Estimates, from a fitted model

ML-estimated fundamental gap [electron-volts]:
Na0.96Li0.04I: 5.7
CuAl0.71Ga0.29Te2: 1.7
HfS0.28Se1.72: 1.2
Rb2AgBr2I: 3.3
Cs0.98Rb0.02LiSO4: 7.4
Rb2OsF6 (Fm-3m, No. 225): 2.0
Sr2SbGaO6: 4.0
Li2LaO2Cl: 5.9
GeAgAs: 0.75
Tl0.78Bi0.4Ga0.6Se2: 1.3
EuCu2SiSe4: 2.2
CsTb9(Mg2Se9)2: 2.1
CsBrO2F2: 5.0
Ca0.4Cu1.52N0.3O0.78: 1.7
Cd(NCS)2 (C2/m, No. 12): 4.1
Ag2InAlHg0.05Te3.95 (I-4, No. 82): 1.5
Sr0.09Zn0.91O: 3.2
Tl2Se0.97I6O0.03: 1.2
Rb6Be2ReCl14: 2.6
Y3Te2S2: 1.4
Zn0.11Cd0.89S (P63mc): 2.5
Rb4Si(PSe3)4: 2.2
Rb6Ga2Se26Pd3: 1.5
CsInTiO4: 4.0